Surrogate-model predictions for real and hypothetical materials (not calculations):

Am₂O₅Sn [Cmcm] by ML-r2SCAN -> effective mass of electrons 5 m₀
PbHf0.25Sn0.75O3/Ba0.5Pb0.5HfO3 on KNbO3(001) by an ML model of a dielectric-dependent hybrid with spin–orbit coupling (remark: this method failed a lab check) -> conduction band offset Ec(Ba₀.₅Pb₀.₅HfO₃) − Ec(PbHf₀.₂₅Sn₀.₇₅O₃) 0.6 eV
Al₃Si₄As₃O₂₀ [Pnnm] by ML-r2SCAN, averaged at 300 K, over all directions -> mean hole effective mass mh* 5 m₀
IrSi/InGaAs₂ (001) by ML-r2SCAN -> interfacial energy σ 1.4 J m-2
potassium hexafluororhodate(IV) (K₂RhF₆) [P3̄1m], (0001) surface by ML-r2SCAN -> surface energy σ 0.2 J m-2
SnMgCu₂Te₄ [I4̄], Cu-on-Mg antisite, in the growth limit that most favours this defect by ML-r2SCAN with HSE06 band edges (remark: further charges may be stable) -> defect formation energy at mid-gap 0.1 eV
PtPdZn4 [P6/mmm] by ML-r2SCAN -> estimated band gap Eg 0.0 eV
PCu3Al4O12 [Im-3] by ML-r2SCAN+U -> effective mass of electrons 9 m₀
amorphous SiO2/HfO2 with an oxide layer of 50% Sc and 50% Pm by ML-r2SCAN (remark: a learned potential made the glass; this method failed a lab check; the HfO2 is largely crystalline) -> Vt shift -0.36 V
In₅Pd₆La₃ [Pmmn] by ML-r2SCAN -> formation energy from the elements -0.8 eV/atom
Sc4GaAuSe2 [P2/m] by ML-r2SCAN+rVV10 -> B0 85 GPa
amorphous Si₀.₄₃Sr₀.₂₇Y₀.₂Ti₀.₁O₁.₆₃ by ML-r2SCAN (remark: a learned potential made the glass) -> estimated Eg (with band tails) 3.6 eV
Cu₃Fe₅ [Cmmm], (2 2 1) surface by ML-RPBE -> adsorption energy of atomic hydrogen at the GGA-RPBE level -0.6 eV
interface of LaYO₃ with LaInₓLu₁₋ₓO₃ (x = 0.5) on BaSnO₃(001) by an ML model of a dielectric-dependent hybrid with spin–orbit coupling (remark: this method failed a lab check) -> valence band offset Ev(LaYO₃) − Ev(LaIn₀.₅Lu₀.₅O₃) -0.3 eV
NiSiBO4 [P31c] by ML-r2SCAN+U -> effective mass of electrons 21 m₀
Ni₃Hf on an amorphous Al₂O₃ substrate by ML-r2SCAN (remark: a learned potential made the glass; this method failed a lab check) -> gate electrode EWF 4.1 eV